NiTc2O8 (space group P-3m1, no. 164) / ML-r²SCAN+U / predicted E_gap: 3.35 eV
SiS2 (space group P21/c), Cl on S's site / ML-HSE06 (remark: further charges may be stable) / (+1/0) level relative to the valence band maximum: 2.54 eV